Task: estimate the ML-r2SCAN+rVV10 result for a bilayer of PbO (remark: this method failed a lab check).
Answer: work of separation 0.352 J/m²

Task: estimate the ML model of a dielectric-dependent hybrid + SOC result for LaLuO3/La0.5Bi0.5In0.5Lu0.5O3 on a (001) LaLuO3 substrate (remark: this method failed a lab check).
Answer: hole barrier from the first layer into the second -0.32 eV

Q: What does ML-r²SCAN give for SrPdZn4 (Pmma)?
A: The formation energy is -0.35 eV per atom.

Task: estimate the ML-r2SCAN+rVV10 result for the Cu3Au (111)/rutile-type SiO2 (110) interface (remark: this method failed a lab check).
Answer: work of separation 0.80 J/m²

Q: What does ML-r²SCAN give for glassy silicon strontium oxynitride (Sr/(Si+Sr) = 0.07, N/(N+O) = 0.36) (remark: a learned potential made the glass)?
A: The formation energy is -2.17 eV/atom.

Task: estimate the ML-r²SCAN result for La6WS12(0001) (R-3).
Answer: ionization energy 5.70 eV

Task: estimate the ML-r2SCAN+rVV10 result for the Rh (111)/LiYF4 (101) interface (remark: this method failed a lab check).
Answer: work of separation 0.54 J/m²

Task: estimate the ML-HSE06 + SOC result for AlAs1−xPx (x = 0.375)/In0.125Ga0.875As0.375P0.625 on a (001) In0.375Ga0.625As substrate (remark: this method failed a lab check).
Answer: hole barrier from the first layer into the second -0.47 eV

Q: What does ML-r2SCAN+rVV10 give for In10SnSe14(20-1) (Pm)?
A: The surface energy is 0.39 J/m².

Q: What does ML-r2SCAN+D4 give for Cu2SbTe3Se12 (R-3)?
A: The shear modulus is 13.6 GPa.

Task: estimate the ML model of the study of adsorption in HSE06+D4 (starting from r2SCAN's structures) result for Y2FeCoSi2(114) (P-4m2).
Answer: adsorption energy of O by HSE06+D4 -2.31 eV

Task: estimate the ML-r2SCAN+rVV10 result for amorphous Bi55Ga29Zr16 oxide (remark: a learned potential made the glass).
Answer: density 7.23 g/cm³